# Approximate values from a learned model for materials that may not exist (not calculations)

Crystal & Space group & Theory & Result \\
\hline
C14H18Cl2Nb2Te2 & P-1 & ML-r²SCAN+rVV10 & bulk modulus B_0 12.1 GPa \\
Sc12GaAl3 & P4/mmm & ML-r2SCAN & shear elastic modulus 44.4 GPa \\